Crystal  Theory  Remark  Interface separation energy [J/m²]
Rh(001) on TaB(111) (CrB structure)  ML-r2SCAN+rVV10  this method failed a lab check  5.53
interface between CuAu(101) and Li2SiO3(100) (lithium metasilicate structure)  ML-r2SCAN+rVV10  this method failed a lab check  0.51
interface between Rh(001) and B-terminated Ta2B(001) (CuAl2 structure)  ML-r2SCAN+rVV10  this method failed a lab check  5.72
interface between CuZn(110) and Ti-terminated Ti2SnC(0001) (211 MAX structure)  ML-r2SCAN+rVV10  this method failed a lab check  4.01
Pt(111) on Si-ended Ti3SiC2(0001) (312 MAX structure)  ML-r2SCAN+rVV10  this method failed a lab check  4.63
Al(001) on Si2N2O(010) (sinoite structure)  ML-r2SCAN+rVV10  this method failed a lab check  1.89
CuPd(110) on TaN-ended Ta2N(10−11) (ε-Fe2N structure)  ML-r2SCAN+rVV10  this method failed a lab check  3.03
interface between Os(0001) and BaSO4(100) (baryte structure)  ML-r2SCAN+rVV10  this method failed a lab check  0.65
interface between Pt(001) and YF3(001) (β-YF3 structure)  ML-r2SCAN+rVV10  this method failed a lab check  0.71
interface between Cr(110) and LaGaO3(100) (orthorhombic perovskite structure)  ML-r2SCAN+rVV10  this method failed a lab check  2.48
interface between Cu(111) and La2SiO5(100) (X1 oxyorthosilicate structure)  ML-r2SCAN+rVV10  this method failed a lab check  0.91
CuZn(110) on LaGaO3(010) (orthorhombic perovskite structure)  ML-r2SCAN+rVV10  this method failed a lab check  1.97
Al(111) on LaInO3(100) (orthorhombic perovskite structure)  ML-r2SCAN+rVV10  this method failed a lab check  1.77
interface between Ga(010) and YTaO4(−111) (M′-fergusonite structure)  ML-r2SCAN+rVV10  this method failed a lab check  0.69
interface between Li(110) and Ta2O5(100) (B-type pentoxide structure)  ML-r2SCAN+rVV10  this method failed a lab check  1.69
interface between Pd(111) and KCl(110) (rock salt structure)  ML-r2SCAN+rVV10  this method failed a lab check  0.61